# Values estimated by a neural network for known or invented materials (not calculations)

β-Al0.75In0.5Ga0.75O3/β-Al0.75In0.25GaO3 on β-AlIn0.25Ga0.75O3(001)
functional: an ML model of a dielectric-dependent hybrid + SOC
remark: this method failed a lab check
hole barrier from the first layer into the second layer: 0.15 eV

interface of LaScO₃ with La₀.₅Y₀.₅LuO₃, strained to LaScO₃ (001)
functional: an ML model of a dielectric-dependent hybrid + SOC
remark: this method failed a lab check
hole barrier from the first layer into the second layer: -0.44 eV

interface of Ba₀.₅Ca₀.₅HfO₃ with PbTiO₃, strained to LaScO₃ (001)
functional: an ML model of a dielectric-dependent hybrid + SOC
remark: this method failed a lab check
hole barrier from the first layer into the second layer: -1.55 eV

interface of Ba₀.₅Ca₀.₅SnO₃ with Ca₀.₅Pb₀.₅SnO₃, strained to GdScO₃ (001)
functional: an ML model of a dielectric-dependent hybrid + SOC
remark: this method failed a lab check
hole barrier from the first layer into the second layer: -1.51 eV

interface of KTaO₃ with AgTa₀.₅Nb₀.₅O₃, strained to CaZr₀.₇₅Hf₀.₂₅O₃ (001)
functional: an ML model of a dielectric-dependent hybrid + SOC
remark: this method failed a lab check
hole barrier from the first layer into the second layer: -0.73 eV

interface of K₀.₅Na₀.₅Ta₀.₅Nb₀.₅O₃ with LaLuO₃, strained to PbSn₀.₅Ti₀.₅O₃ (001)
functional: an ML model of a dielectric-dependent hybrid + SOC
remark: this method failed a lab check
hole barrier from the first layer into the second layer: -0.39 eV

PbSn0.5Ti0.5O3/LaScO3 on KNbO3(001)
functional: an ML model of a dielectric-dependent hybrid + SOC
remark: this method failed a lab check
hole barrier from the first layer into the second layer: 0.78 eV

interface of β-Al₁.₅In₀.₂₅Ga₀.₂₅O₃ with β-(Al₀.₆₂₅Ga₀.₃₇₅)₂O₃, strained to β-Ga₂O₃ (001)
functional: an ML model of a dielectric-dependent hybrid + SOC
remark: this method failed a lab check
hole barrier from the first layer into the second layer: -0.09 eV

interface of SrZr₀.₇₅Sn₀.₂₅O₃ with Ba₀.₅Pb₀.₅ZrO₃, strained to Ba₀.₅Pb₀.₅ZrO₃ (001)
functional: an ML model of a dielectric-dependent hybrid + SOC
remark: this method failed a lab check
hole barrier from the first layer into the second layer: -0.92 eV

interface of β-AlIn₀.₂₅Ga₀.₇₅O₃ with β-Al₀.₅In₀.₂₅Ga₁.₂₅O₃, strained to β-Al₁.₅In₀.₅O₃ (001)
functional: an ML model of a dielectric-dependent hybrid + SOC
remark: this method failed a lab check
hole barrier from the first layer into the second layer: -0.21 eV

interface of PbHfO₃ with KTaO₃, strained to Ba₀.₅Sr₀.₅ZrO₃ (001)
functional: an ML model of a dielectric-dependent hybrid + SOC
remark: this method failed a lab check
hole barrier from the first layer into the second layer: 0.60 eV

interface of NaTa₀.₅Nb₀.₅O₃ with Ba₀.₅Ca₀.₅SnO₃, strained to LaScO₃ (001)
functional: an ML model of a dielectric-dependent hybrid + SOC
remark: this method failed a lab check
hole barrier from the first layer into the second layer: 0.71 eV

BiScO3/NaNbO3 on LaScO3(001)
functional: an ML model of a dielectric-dependent hybrid + SOC
remark: this method failed a lab check
hole barrier from the first layer into the second layer: 0.46 eV

interface of LaAl₀.₇₅Y₀.₂₅O₃ with KTa₀.₇₅Nb₀.₂₅O₃, strained to KTa₀.₇₅Nb₀.₂₅O₃ (001)
functional: an ML model of a dielectric-dependent hybrid + SOC
remark: this method failed a lab check
hole barrier from the first layer into the second layer: 0.03 eV

La0.5Y0.5LuO3/Sr0.5Pb0.5ZrO3 on Sr0.5Pb0.5Sn0.75Ti0.25O3(001)
functional: an ML model of a dielectric-dependent hybrid + SOC
remark: this method failed a lab check
hole barrier from the first layer into the second layer: -0.33 eV

interface of La₀.₅Bi₀.₅Al₀.₂₅Sc₀.₇₅O₃ with KNbO₃, strained to Ba₀.₅Ca₀.₅HfO₃ (001)
functional: an ML model of a dielectric-dependent hybrid + SOC
remark: this method failed a lab check
hole barrier from the first layer into the second layer: 0.41 eV